Estimates for ideal, clean interfaces

trigonal Sb₂Te(0001) grown on hexagonal SrAg₅(101̄0); surrogate r²SCAN+rVV10; work of separation: 1.1 J/m²
hexagonal Zr₅Si₃(101̄0) grown on cubic ZnS(110); surrogate r²SCAN+rVV10 (remark: this method failed a lab check: work of separation); work of separation: 2.32 J/m²
tetragonal Ta₄N₅(001) grown on bcc Nb(110); surrogate r²SCAN+rVV10; work of separation: 3.87 J/m²
L12 ThRh₃(111) grown on hexagonal SrAg₅(0001); surrogate r²SCAN+rVV10; work of separation: 2.58 J/m²
stannite Cu₂CdGeTe₄(001) grown on orthorhombic PbZrO₃(001); surrogate r²SCAN+rVV10; work of separation: 0.78 J/m²
Pm-3m TiRu(111) on P213 PtAl(111); surrogate r²SCAN+rVV10; work of separation: 4.17 J/m²
AlB2-type YSi₂(101̄0) grown on half-Heusler DyNiSb(100); surrogate r²SCAN+rVV10 (remark: this method failed a lab check: work of separation); work of separation: 2.18 J/m²
hexagonal Zr(101̄1) grown on orthorhombic Ti₆Ge₅(110); surrogate r²SCAN+rVV10; work of separation: 3.86 J/m²
orthorhombic V₂MoO₈(010) grown on orthorhombic Ag₂BaSnSe₄(010); surrogate r²SCAN+rVV10; work of separation: 0.49 J/m²
bcc V(100) grown on orthorhombic BaI₂(100); surrogate r²SCAN+rVV10 (remark: this method failed a lab check: work of separation); work of separation: 0.62 J/m²
α-Pt₂Si(112) grown on tetragonal SnO(001); surrogate r²SCAN+rVV10 (remark: this method failed a lab check: work of separation); work of separation: 1.32 J/m²
P42/mnm MoO2(101) on R-3m LiCoO2(0001); surrogate r²SCAN+rVV10 (remark: this method failed a lab check: work of separation); work of separation: 1.17 J/m²
Pm-3m SrTiO3(100) on P63mc PbI2(0001); surrogate r²SCAN+rVV10; work of separation: 0.32 J/m²
cubic LaSb(100) grown on cubic SrO(100); surrogate r²SCAN+rVV10 (remark: this method failed a lab check: work of separation); work of separation: 0.58 J/m²
fluorite-type PtIn₂(111) grown on rhombohedral KNdTe₂(0001); surrogate r²SCAN+rVV10 (remark: this method failed a lab check: work of separation); work of separation: 0.44 J/m²
tetragonal Mo₂B(101) grown on hexagonal Hf(0001); surrogate r²SCAN+rVV10; work of separation: 5.05 J/m²